Estimated by a model fitted to DFT

With ML-r2SCAN+rVV10, we obtain for NbFeSb(110) covered by ScAl₃(110) (remark: this method failed a lab check: work of separation) an interface separation energy of 3.34 J/m^2.
With ML-r2SCAN+rVV10, we obtain for YH₂(111) covered by Tm(0001) an interface separation energy of 2.04 J/m^2.
With ML-r2SCAN+rVV10, we obtain for RuB₂(001) covered by ThGe(100) an interface separation energy of 2.91 J/m^2.
With ML-r2SCAN+rVV10, we obtain for C2/m CuAl(001) on P63/mmc AgAlO2(10-10) (remark: this method failed a lab check: work of separation) an interface separation energy of 1.81 J/m^2.
Calculations on IrAs₃(110) covered by AgBr(110) with ML-r2SCAN+rVV10 yield an interface separation energy of 1.04 J/m^2.
With ML-r2SCAN+rVV10, we obtain for RuO₂(100) covered by Cu₃Au(111) an interface separation energy of 1.65 J/m^2.
Calculations on Hf₂Ge(101) covered by CoPt(001) with ML-r2SCAN+rVV10 yield an interface separation energy of 4.29 J/m^2.
With ML-r2SCAN+rVV10, we obtain for P63mc GaN(0001)A on P21/c Ag2SiS3(10-1) an interface separation energy of 0.93 J/m^2.